Approximate values from a learned model:

With ML-r²SCAN, we obtain for Sc2Ga6Fe3Si2Ru5 in F-43m an interband ε2 (1.25 eV) of 31.3. Calculations on Zr12Co9Ni2Pd in P-3m1, #164 with ML-r²SCAN yield an interband ε2 (1.25 eV) of 21.9. With ML-r²SCAN, we obtain for Sc2TiSi2 in P4/mbm, #127 an interband ε2 (1.25 eV) of 22.0. Calculations on Ti4NiIr3 in I4/mmm with ML-r²SCAN yield an interband ε2 (1.25 eV) of 28.2. Calculations on Zr2CuSi4 in Cmcm, #63 with ML-r²SCAN yield an interband ε2 (1.25 eV) of 28.5. With ML-r²SCAN, we obtain for NdPtSi in I41md, #109 an interband ε2 (1.25 eV) of 27.5. With ML-r²SCAN, we obtain for Ta3Ru8Sn5 in R-3m an interband ε2 (1.25 eV) of 12.2. Calculations on U3In in Pmna, #53 with ML-r²SCAN yield an interband ε2 (1.25 eV) of 55.1. With ML-r²SCAN, we obtain for NdNiGe2Pd in C2/m, #12 an interband ε2 (1.25 eV) of 16.4. With ML-r²SCAN, we obtain for Sr2Mg12Ag5 in R-3m, #166 an interband ε2 (1.25 eV) of 24.2. Calculations on ScInIrO5 in R-3m, #166 with ML-r²SCAN yield an interband ε2 (1.25 eV) of 1.27. Calculations on LaPt2CuZn in I-4m2, #119 with ML-r²SCAN yield an interband ε2 (1.25 eV) of 23.2. Calculations on TbMgSi7GePt3 in Cmc21 with ML-r²SCAN yield an interband ε2 (1.25 eV) of 21.8. With ML-r²SCAN, we obtain for Ti4ZnAuN2 in P-6m2 an interband ε2 (1.25 eV) of 34.0. Calculations on BaZn2In2 in I4/mmm, #139 with ML-r²SCAN yield an interband ε2 (1.25 eV) of 21.0. With ML-r²SCAN, we obtain for MgCuPdPt in P63mc, #186 an interband ε2 (1.25 eV) of 25.8. Calculations on Sr3Zn2In2 in I4mm, #107 with ML-r²SCAN yield an interband ε2 (1.25 eV) of 24.5. Calculations on CaIrPtZn in Pmmm, #47 with ML-r²SCAN yield an interband ε2 (1.25 eV) of 25.3. With ML-r²SCAN, we obtain for Ir7Zr2 in P-31m, #162 an interband ε2 (1.25 eV) of 45.9. Calculations on OsGa4 in P4/mmm, #123 with ML-r²SCAN yield an interband ε2 (1.25 eV) of 13.0. With ML-r²SCAN, we obtain for Hf3Au4Pd2 in C2/m, #12 an interband ε2 (1.25 eV) of 21.4. With ML-r²SCAN, we obtain for BaTl3 in Cmcm, #63 an interband ε2 (1.25 eV) of 31.7. With ML-r2SCAN+rVV10, we obtain for La8SiSe4S3 in R-3m, #166 an interband ε2 (1.25 eV) of 4.10. Calculations on Ru2LaSn in Fm-3m, #225 with ML-r²SCAN yield an interband ε2 (1.25 eV) of 18.9.